# Estimates from a network trained on simulations (not simulated directly)

rhombohedral BaGeF6(11-20)/hexagonal LaSeF(0001) interface by ML-r2SCAN+rVV10 with HSE06 band edges -> valence offset (film less substrate) -5.47 eV